Estimates for ideal, clean interfaces

## NbIr3(110)/YSi(111)
surrogate r²SCAN+rVV10 results
work of separation W_sep: 4.24 J/m2

## PdCoO2(0001)/Cu2GeTe3(121)
surrogate r²SCAN+rVV10 results
work of separation W_sep: 2.95 J/m2

## cubic GeTe(100)/YF3(010)
surrogate r²SCAN+rVV10 results
work of separation W_sep: 0.3 J/m2

## Nb(110) on Nb2C(0001) (anti-CdI2 structure)
surrogate r²SCAN+rVV10 results
remark: this method has passed no lab check, and failed one on pairs that react
work of separation W_sep: 5.07 J/m2

## TiAl(110)/BiSe2(100)
surrogate r²SCAN+rVV10 results
remark: this method failed a lab check: work of separation
work of separation W_sep: 2.29 J/m2

## ScAs(100)/PtGe(001)
surrogate r²SCAN+rVV10 results
work of separation W_sep: 1.23 J/m2

## Ca3SnO(100)/AlN(10-10)
surrogate r²SCAN+rVV10 results
work of separation W_sep: 1.74 J/m2

## Zr(10-10)/Rb2SnCl6(100)
surrogate r²SCAN+rVV10 results
remark: this method failed a lab check: work of separation
work of separation W_sep: 0.63 J/m2

## Im-3m Nb(110) on Fm-3m PbTe(111)
surrogate r²SCAN+rVV10 results
remark: this method failed a lab check: work of separation
work of separation W_sep: 1.99 J/m2

## TiTc(111)/CaI2(0001)
surrogate r²SCAN+rVV10 results
remark: this method failed a lab check: work of separation
work of separation W_sep: 0.52 J/m2

## Ta(110)/Ta5B6(010)
surrogate r²SCAN+rVV10 results
work of separation W_sep: 6.3 J/m2

## hexagonal Co(10-10)/BiNbO4(100)
surrogate r²SCAN+rVV10 results
remark: this method failed a lab check: work of separation
work of separation W_sep: 1.63 J/m2